Machine-learning estimates for real and hypothetical materials (not simulated directly).

ML-r²SCAN shifted to the HSE06 gap run on N4 Th2 Zr1 (space group No. 64) finished: index of refraction for c-polarized light (589 nm) = 3.11